# Machine-learning estimates for real and hypothetical materials (not simulated directly)

Q: What does ML-r2SCAN+rVV10 give for tetragonal InGaAs2(100) [zincblende (110)] on orthorhombic PtGe2(110) (remark: this method failed a lab check)?
A: The interfacial work of separation is 1.1 J m⁻².

Q: What does ML-r2SCAN+rVV10 with HSE06 band edges give for xenotime TbPO4(100) covered by hexagonal WC(10-10) (remark: this method failed a lab check; 4f levels left out)?
A: The electron barrier height is 4.3 eV.

Task: estimate the ML-r2SCAN result for the (105) surface of CaPd2Au5 (Immm).
Answer: surface formation energy 1.0 J m⁻²

Q: What does ML-r2SCAN give for Ga6Mg2PbS12 (R-3) (remark: without LO-TO splitting)?
A: The ω_max(Γ) is 417 cm^-1.

Q: What does ML-r2SCAN give for AlNa5S4 (P21/m)?
A: The static dielectric constant κ is 9.

Task: estimate the ML-r2SCAN+rVV10 result for tetragonal Ti5Si4(001) on CdSb-type ZnAs(010) (remark: this method failed a lab check).
Answer: interfacial work of separation 2.2 J m⁻²

Task: estimate the ML-HSE06 result for La3O7V (P63).
Answer: estimated VBM–CBM gap 4.2 eV

Q: What does ML-r2SCAN give for Mo in the Ni matrix (T = 450 K)?
A: The grain-boundary segregation free energy ΔG_seg is -0.3 eV.

Task: estimate the ML-r2SCAN result for Zr3Pb/a-Al2O3 (remark: a learned potential made the glass).
Answer: unrelaxed W_sep 1.5 J m⁻²

Q: What does ML-r2SCAN+rVV10 give for orthorhombic Rb2Se3(010) on tetragonal Zr2Ni(101) (remark: this method failed a lab check)?
A: The interfacial work of separation is 2.6 J m⁻².

Q: What does ML-r2SCAN give for InPd2Se3 (P-3m1)?
A: The formation energy from the elements is -0.4 eV per atom.

Task: estimate the ML-HSE06 result for As4CsSr4Y (P63/mmc).
Answer: estimated VBM–CBM gap 1.0 eV

Q: What does ML-r2SCAN give for InSb6ScSnTe3 (P-31c)?
A: The formation energy from the elements is -0.3 eV per atom.

Q: What does ML-r2SCAN give for Zr3Pd/a-Al2O3 (remark: a learned potential made the glass)?
A: The unrelaxed W_sep is 3.3 J m⁻².

Q: What does ML-r2SCAN+rVV10 give for P63/mmc Ti(10-10) on Ia-3 Dy2O3(110) (remark: this method failed a lab check)?
A: The interfacial work of separation is 2.4 J m⁻².

Task: estimate the ML-r2SCAN with HSE06 band edges result for bromine substituting for oxygen (Br(O)) in ordered Ge0.25Si0.75O2 (P3221) (remark: further charges may be stable).
Answer: (+1/0) donor level above the valence band 4.3 eV